Estimated by a model fitted to DFT

Calculations on a film of CoPt(101) [P4/mmm] on TaSe₃(101̄) [P2₁/m] with estimated r²SCAN+rVV10 yield an ideal work of separation of 0.88 J/m^2.

Calculations on a film of MoSi₂(001) [I4/mmm] on Co₂FeAl(100) [Fm3̄m] with estimated r²SCAN+rVV10 yield an ideal work of separation of 4.61 J/m^2.

Calculations on a film of Pd₄Se(110) [P4̄2₁c] on Si₃N₄(101̄0) [P31c] with estimated r²SCAN+rVV10 (remark: this method failed a lab check: work of separation) yield an ideal work of separation of 2.77 J/m^2.

Calculations on a film of CdTe(110) [F4̄3m] on CoSb₃(110) [Im3̄] with estimated r²SCAN+rVV10 yield an ideal work of separation of 0.88 J/m^2.